# Output of a DFT surrogate for known or invented materials (not first-principles results)

- GaAs/AlSb<sub>0.3125</sub>P<sub>0.6875</sub> heterojunction grown on Ge(110): ML-HSE06+SOC (remark: this method failed a lab check) VBO (GaAs relative to AlP<sub>0.6875</sub>Sb<sub>0.3125</sub>) 0.20 eV
- Ge<sub>0.65625</sub>Si<sub>0.34375</sub>/ZnSe heterojunction grown on Ge(001): ML-HSE06+SOC (remark: this method failed a lab check) VBO (Si<sub>0.34375</sub>Ge<sub>0.65625</sub> relative to ZnSe) 1.24 eV
- In<sub>0.1875</sub>Ga<sub>0.8125</sub>As<sub>0.5625</sub>P<sub>0.4375</sub>/Mg<sub>0.9375</sub>Hg<sub>0.0625</sub>S heterojunction grown on GaAs(001): ML-HSE06+SOC (remark: this method failed a lab check) VBO (In<sub>0.1875</sub>Ga<sub>0.8125</sub>As<sub>0.5625</sub>P<sub>0.4375</sub> relative to Hg<sub>0.0625</sub>Mg<sub>0.9375</sub>S) 2.07 eV
- In0.125Al0.875As0.25P0.75/Al0.375Ga0.625As0.25P0.75 on GaAs(001): ML-HSE06+SOC (remark: this method failed a lab check) VBO (In<sub>0.125</sub>Al<sub>0.875</sub>As<sub>0.25</sub>P<sub>0.75</sub> relative to Al<sub>0.375</sub>Ga<sub>0.625</sub>As<sub>0.25</sub>P<sub>0.75</sub>) -0.33 eV
- Al<sub>0.125</sub>Ga<sub>0.875</sub>As<sub>0.5625</sub>P<sub>0.4375</sub>/Al<sub>0.75</sub>In<sub>0.25</sub>As heterojunction grown on AlP(110): ML-HSE06+SOC (remark: this method failed a lab check) VBO (Al<sub>0.125</sub>Ga<sub>0.875</sub>As<sub>0.5625</sub>P<sub>0.4375</sub> relative to In<sub>0.25</sub>Al<sub>0.75</sub>As) -0.07 eV
- GaSb<sub>0.625</sub>As<sub>0.375</sub>/Al<sub>0.625</sub>Ga<sub>0.375</sub>As<sub>0.4375</sub>Sb<sub>0.5625</sub> heterojunction grown on AlAs<sub>0.25</sub>Sb<sub>0.75</sub>(001): ML-HSE06+SOC (remark: this method failed a lab check) VBO (GaAs<sub>0.375</sub>Sb<sub>0.625</sub> relative to Al<sub>0.625</sub>Ga<sub>0.375</sub>As<sub>0.4375</sub>Sb<sub>0.5625</sub>) 0.33 eV
- Ga<sub>0.4375</sub>Al<sub>0.5625</sub>Sb/InAs<sub>0.1875</sub>P<sub>0.5</sub>Sb<sub>0.3125</sub> heterojunction grown on InAs<sub>0.875</sub>Sb<sub>0.125</sub>(001): ML-HSE06+SOC (remark: this method failed a lab check) VBO (Al<sub>0.5625</sub>Ga<sub>0.4375</sub>Sb relative to InAs<sub>0.1875</sub>P<sub>0.5</sub>Sb<sub>0.3125</sub>) 0.21 eV
- GaAs/Mg<sub>0.125</sub>Zn<sub>0.875</sub>S heterojunction grown on In<sub>0.1875</sub>Al<sub>0.25</sub>Ga<sub>0.5625</sub>As<sub>0.4375</sub>P<sub>0.5625</sub>(001): ML-HSE06+SOC (remark: this method failed a lab check) VBO (GaAs relative to Zn<sub>0.875</sub>Mg<sub>0.125</sub>S) 1.53 eV
- GaSb<sub>0.6875</sub>P<sub>0.3125</sub>/Al<sub>0.75</sub>In<sub>0.25</sub>As heterojunction grown on GaAs(001): ML-HSE06+SOC (remark: this method failed a lab check) VBO (GaP<sub>0.3125</sub>Sb<sub>0.6875</sub> relative to In<sub>0.25</sub>Al<sub>0.75</sub>As) 1.09 eV
- Al<sub>0.9375</sub>Ga<sub>0.0625</sub>As<sub>0.5</sub>P<sub>0.5</sub>/In<sub>0.25</sub>Al<sub>0.1875</sub>Ga<sub>0.5625</sub>As heterojunction grown on GaAs(001): ML-HSE06+SOC (remark: this method failed a lab check) VBO (Al<sub>0.9375</sub>Ga<sub>0.0625</sub>As<sub>0.5</sub>P<sub>0.5</sub> relative to In<sub>0.25</sub>Al<sub>0.1875</sub>Ga<sub>0.5625</sub>As) -0.70 eV
- Ge<sub>0.25</sub>Si<sub>0.75</sub>/Al<sub>0.75</sub>In<sub>0.25</sub>P heterojunction grown on Ge<sub>0.9</sub>Sn<sub>0.1</sub>(001): ML-HSE06+SOC (remark: this method failed a lab check) VBO (Si<sub>0.75</sub>Ge<sub>0.25</sub> relative to In<sub>0.25</sub>Al<sub>0.75</sub>P) 0.76 eV
- In<sub>0.1875</sub>Al<sub>0.0625</sub>Ga<sub>0.75</sub>As/Al<sub>0.0625</sub>Ga<sub>0.9375</sub>N<sub>0.8125</sub>Sb<sub>0.1875</sub> heterojunction grown on GaAs(110): ML-HSE06+SOC (remark: this method failed a lab check) VBO (In<sub>0.1875</sub>Al<sub>0.0625</sub>Ga<sub>0.75</sub>As relative to Al<sub>0.0625</sub>Ga<sub>0.9375</sub>N<sub>0.8125</sub>Sb<sub>0.1875</sub>) 0.41 eV
- Al<sub>0.5</sub>In<sub>0.5</sub>As/AlSb<sub>0.8125</sub>As<sub>0.1875</sub> heterojunction grown on In<sub>0.875</sub>Al<sub>0.125</sub>As(001): ML-HSE06+SOC (remark: this method failed a lab check) VBO (In<sub>0.5</sub>Al<sub>0.5</sub>As relative to AlAs<sub>0.1875</sub>Sb<sub>0.8125</sub>) -0.33 eV
- Zn0.1875Cd0.8125Te/CdS0.1875Se0.3125Te0.5 on CdTe(110): ML-HSE06+SOC (remark: this method failed a lab check) VBO (Zn<sub>0.1875</sub>Cd<sub>0.8125</sub>Te relative to CdS<sub>0.1875</sub>Se<sub>0.3125</sub>Te<sub>0.5</sub>) 0.20 eV
- Ga<sub>0.5</sub>In<sub>0.5</sub>As/In<sub>0.1875</sub>Al<sub>0.0625</sub>Ga<sub>0.75</sub>Sb heterojunction grown on InP(001): ML-HSE06+SOC (remark: this method failed a lab check) VBO (In<sub>0.5</sub>Ga<sub>0.5</sub>As relative to In<sub>0.1875</sub>Al<sub>0.0625</sub>Ga<sub>0.75</sub>Sb) -0.88 eV
- InSb<sub>0.5</sub>As<sub>0.5</sub>/Ga<sub>0.0625</sub>Al<sub>0.9375</sub>As heterojunction grown on GaAs(001): ML-HSE06+SOC (remark: this method failed a lab check) VBO (InAs<sub>0.5</sub>Sb<sub>0.5</sub> relative to Al<sub>0.9375</sub>Ga<sub>0.0625</sub>As) 1.49 eV
- In<sub>0.5</sub>Al<sub>0.5</sub>As<sub>0.9375</sub>P<sub>0.0625</sub>/AlSb<sub>0.8125</sub>As<sub>0.1875</sub> heterojunction grown on Zn<sub>0.5625</sub>Cd<sub>0.4375</sub>S(001): ML-HSE06+SOC (remark: this method failed a lab check) VBO (In<sub>0.5</sub>Al<sub>0.5</sub>As<sub>0.9375</sub>P<sub>0.0625</sub> relative to AlAs<sub>0.1875</sub>Sb<sub>0.8125</sub>) -0.74 eV
- In0.25Ga0.75As0.5625P0.4375/In0.25Al0.75As0.875Sb0.125 on AlAs(110): ML-HSE06+SOC (remark: this method failed a lab check) VBO (In<sub>0.25</sub>Ga<sub>0.75</sub>As<sub>0.5625</sub>P<sub>0.4375</sub> relative to In<sub>0.25</sub>Al<sub>0.75</sub>As<sub>0.875</sub>Sb<sub>0.125</sub>) -0.14 eV
- InP/In0.75Al0.25As0.6875P0.3125 on InAs(001): ML-HSE06+SOC (remark: this method failed a lab check) VBO (InP relative to In<sub>0.75</sub>Al<sub>0.25</sub>As<sub>0.6875</sub>P<sub>0.3125</sub>) -0.14 eV
- In0.25Al0.1875Ga0.5625As/In0.4375Al0.5Ga0.0625As on InP(001): ML-HSE06+SOC (remark: this method failed a lab check) VBO (In<sub>0.25</sub>Al<sub>0.1875</sub>Ga<sub>0.5625</sub>As relative to In<sub>0.4375</sub>Al<sub>0.5</sub>Ga<sub>0.0625</sub>As) 0.25 eV
- GaSb<sub>0.125</sub>As<sub>0.875</sub>/Zn<sub>0.75</sub>Cd<sub>0.25</sub>S<sub>0.4375</sub>Se<sub>0.5625</sub> heterojunction grown on AlAs<sub>0.8125</sub>P<sub>0.1875</sub>(110): ML-HSE06+SOC (remark: this method failed a lab check) VBO (GaAs<sub>0.875</sub>Sb<sub>0.125</sub> relative to Zn<sub>0.75</sub>Cd<sub>0.25</sub>S<sub>0.4375</sub>Se<sub>0.5625</sub>) 1.38 eV
- GaAs/GaSb<sub>0.25</sub>As<sub>0.75</sub> heterojunction grown on GaSb(001): ML-HSE06+SOC (remark: this method failed a lab check) VBO (GaAs relative to GaAs<sub>0.75</sub>Sb<sub>0.25</sub>) -0.10 eV
- Al<sub>0.875</sub>Ga<sub>0.125</sub>P<sub>0.8125</sub>Sb<sub>0.1875</sub>/AlP<sub>0.5625</sub>As<sub>0.4375</sub> heterojunction grown on Ge(110): ML-HSE06+SOC (remark: this method failed a lab check) VBO (Al<sub>0.875</sub>Ga<sub>0.125</sub>P<sub>0.8125</sub>Sb<sub>0.1875</sub> relative to AlAs<sub>0.4375</sub>P<sub>0.5625</sub>) 0.35 eV
- AlAs0.125P0.375Sb0.5/Zn0.5Cd0.5S0.125Se0.125Te0.75 on In0.35Ga0.65As(110): ML-HSE06+SOC (remark: this method failed a lab check) VBO (AlAs<sub>0.125</sub>P<sub>0.375</sub>Sb<sub>0.5</sub> relative to Zn<sub>0.5</sub>Cd<sub>0.5</sub>S<sub>0.125</sub>Se<sub>0.125</sub>Te<sub>0.75</sub>) -0.06 eV